YMn2Si2C [No. 123] by ML-r²SCAN => electrical resistivity times electron MFP 21.5 ×10⁻¹⁶ Ω m²